Estimates from a network trained on simulations for known or invented materials.

Calculations on a ScSi(010) (Cmcm) contact to Pr2O3(110) (Ia-3) with ML-r2SCAN+rVV10 with HSE06 band edges (remark: this method failed a lab check; 4f levels left out) yield an electron barrier of 0.84 eV.
Calculations on a (331)-oriented ordered ZnSe0.875S0.125 surface in No. 216 with ML-r²SCAN yield a surface energy of 0.54 J/m².
Calculations on an As antisite on the Al site in ordered Ga0.5Al0.5As in No. 160 with ML-r2SCAN with HSE06 band edges (remark: further charges may be stable) yield a transition level above valence band (+1/0) of 0.98 eV.
Calculations on substitutional Zn on the Mg site in Ca5MgTe6 in No. 12 with ML-HSE06 (remark: further charges may be stable) yield a transition level above valence band (+1/0) of 0.01 eV.
With ML-r2SCAN+rVV10 and HSE06, we obtain for Cs2PdP2S6 in No. 14 a static dielectric constant of 6.7.
With ML-r²SCAN, we obtain for InSc2AgN in No. 123 a shear modulus of 58 GPa.
With ML-r2SCAN+rVV10, we obtain for P6/mmm YSi2(10-11) on Pnma AlO2H(100) (remark: this method failed a lab check) a work of separation of 0.44 J/m².
With ML-r2SCAN with HSE06's shift, we obtain for a-Al0.39P0.37Hf0.17Si0.07O1.79N0.13 (remark: a learned potential made the glass; this method failed a lab check) an estimated Tauc gap of 5.80 eV.
Calculations on VP/AlGaN2(10-10) with ML-r2SCAN with HSE06 band edges (remark: this method failed a lab check) yield an electron barrier of 1.67 eV.
Calculations on Ca6La2Al4O15 in No. 5 with ML-r²SCAN (remark: without LO-TO splitting) yield a highest zone-center phonon of 852 cm⁻¹.
With ML-r2SCAN+rVV10 with HSE06 band edges, we obtain for Nb2Se9(010) (P-1)/Pb3O4(100) (Pbam) a valence offset (film less substrate) of 0.93 eV.
Calculations on MnGa6Co3Ir2 in No. 71 with ML-r2SCAN, quasi-harmonic to first order yield a mean linear thermal expansion at 300 K by r2SCAN of 12.4 10⁻⁶/K.
With ML-r2SCAN+rVV10 with HSE06 band edges, we obtain for the ilmenite-structured MgTiO3(10−14)/Pb(111) interface an electron barrier of 0.94 eV.
With ML-r2SCAN+U and HSE06, we obtain for Ba2CrGe2O7 in No. 113 a static dielectric constant of 9.7.
With ML-r²SCAN, we obtain for Ta6CoGa2 in No. 189 a plasma frequency of 3.72 eV.
Calculations on Si5NF5 in No. 7 with ML-HSE06 yield an estimated band gap of 1.90 eV.